Estimated by a model fitted to DFT

ML-estimated HSE06 run on monoclinic HfO2, single As atom replacing Hf paired with substitutional Ba on the Hf site at nearest-neighbour distance finished: pair binding energy at total charge +2 = 0.96 eV
ML-predicted HSE06 run on wurtzite GaN, Cu_Ga-N_i complex finished: binding energy (positive if they attract) (between neutral defects) = 3.19 eV
ML-HSE06 run on zinc-blende GaAs, first-neighbour pair formed by W on the Ga sublattice and the Na_Ga substitutional defect (remark: shallow levels aren't counted) finished: transition level above valence band (0/-1) = 0.92 eV
estimated HSE06 run on corundum (Al2O3), Ba_Al-Li_i pair finished: stabilization energy of the pair in Ba_Al(-1) + Li_i(+1) → Ba_Al–Li_i(0) = 0.73 eV